Surrogate-model predictions

[estimated r²SCAN+rVV10] TeO3(10-11) (R-3c) covered by Al(111) (Fm-3m) (remark: this method failed a lab check: work of separation): W_sep = 5.7 J/m2
[estimated r²SCAN+rVV10] Ca3SnO(110) (Pm-3m) covered by HfTe2(0001) (P-3m1) (remark: this method failed a lab check: work of separation): W_sep = 0.8 J/m2
[estimated r²SCAN+rVV10] Fd-3m YPt2(111) on Pm-3m VIr3(111): W_sep = 4.3 J/m2
[estimated r²SCAN+rVV10] Pt(111)/Ta3N5(011) (remark: this method failed its lab check): W_sep = 1.9 J/m2
[estimated r²SCAN+rVV10] LaGa2(10-11) (P6/mmm) covered by Sn(101) (I41/amd): W_sep = 1.6 J/m2
[estimated r²SCAN+rVV10] Zr(0001) on TiSi(210) (FeB structure) (remark: this method has passed no lab check, and failed one on pairs that react): W_sep = 3.4 J/m2
[estimated r²SCAN+rVV10] V3Si(110) (Pm-3n) covered by TiB(001) (Pnma): W_sep = 5.7 J/m2
[estimated r²SCAN+rVV10] HfO2(001) (P42/nmc) covered by In(001) (I4/mmm) (remark: this method failed a lab check: work of separation): W_sep = 0.5 J/m2
[estimated r²SCAN+rVV10] CuI(110) (F-43m) covered by HfSi(001) (Pnma) (remark: this method failed a lab check: work of separation): W_sep = 1.1 J/m2
[estimated r²SCAN+rVV10] HfGeO4(001) (I41/a) covered by CaAg(010) (Cmcm) (remark: this method failed a lab check: work of separation): W_sep = 1.9 J/m2
[estimated r²SCAN+rVV10] CoAl(110)/B-terminated MgB2(10−14) (remark: this method has passed no lab check, and failed one on pairs that react): W_sep = 2.5 J/m2
[estimated r²SCAN+rVV10] Au(001) on Al-ended AlB2(0001) (aluminium diboride structure) (remark: this method has passed no lab check, and failed one on pairs that react): W_sep = 3.1 J/m2
[estimated r²SCAN+rVV10] Ag2O(100) (Pn-3m) covered by Mo5Si3(110) (I4/mcm) (remark: this method failed a lab check: work of separation): W_sep = 4 J/m2
[estimated r²SCAN+rVV10] Pnma NiSi(001) on Pbcn BiVO4(010) (remark: this method failed a lab check: work of separation): W_sep = 1.5 J/m2
[estimated r²SCAN+rVV10] Li2Te(110) (Fm-3m) covered by TlI(001) (Cmcm): W_sep = 0.6 J/m2
[estimated r²SCAN+rVV10] W(100) (Im-3m) covered by RuO2(110) (P42/mnm): W_sep = 5.3 J/m2
[estimated r²SCAN+rVV10] CuAl2(101) (I4/mcm) covered by Al(110) (Fm-3m): W_sep = 1.9 J/m2
[estimated r²SCAN+rVV10] Pb(111)/diamond-structured C(001) (remark: this method failed its lab check): W_sep = 1.3 J/m2
[estimated r²SCAN+rVV10] TbMg(111) (Pm-3m) covered by WN(0001) (P-6m2): W_sep = 4.1 J/m2
[estimated r²SCAN+rVV10] P6/mmm YCu5(10-10) on Pnma BaCu2S2(100) (remark: this method failed a lab check: work of separation): W_sep = 2.9 J/m2
[estimated r²SCAN+rVV10] Re(0001)/Al-terminated Ti2AlN(0001) (remark: this method has passed no lab check, and failed one on pairs that react): W_sep = 4 J/m2
[estimated r²SCAN+rVV10] Li2ZrF6(10-11) (P-31m) covered by SrCN2(01-12) (R-3m): W_sep = 0.5 J/m2
[estimated r²SCAN+rVV10] InGaN2(100) (Pmc21) [wurtzite (11-20)] covered by AlAs(110) (F-43m): W_sep = 1.4 J/m2
[estimated r²SCAN+rVV10] AuZn(100) (Pm-3m) covered by Mo2C(111) (Pbcn): W_sep = 3.5 J/m2
[estimated r²SCAN+rVV10] AuI(001) (P42/ncm) covered by IrSi(101) (Pnma) (remark: this method failed a lab check: work of separation): W_sep = 0.4 J/m2
[estimated r²SCAN+rVV10] Pr2O2Te(101) (I4/mmm) covered by Pt2Ge3(100) (Pnma) (remark: this method failed a lab check: work of separation): W_sep = 1.2 J/m2
[estimated r²SCAN+rVV10] YH2(110) (Fm-3m) covered by HoTe(100) (Fm-3m): W_sep = 1.1 J/m2
[estimated r²SCAN+rVV10] I41/amd HfSiO4(110) on I41/amd ScPO4(110): W_sep = 1.3 J/m2
[estimated r²SCAN+rVV10] Fd-3m ZrMo2(100) on I-42m Cu2CdGeTe4(001) (remark: this method failed a lab check: work of separation): W_sep = 3 J/m2
[estimated r²SCAN+rVV10] Ti8Se3(001) (C2/m) covered by Hf2Si(101) (I4/mcm): W_sep = 2.9 J/m2
[estimated r²SCAN+rVV10] CuInS2(110) (I-42d) covered by MgPd(110) (Pm-3m) (remark: this method failed a lab check: work of separation): W_sep = 1.4 J/m2
[estimated r²SCAN+rVV10] TaSb2(20-1) (C2/m) covered by VRh3(100) (Pm-3m): W_sep = 3.1 J/m2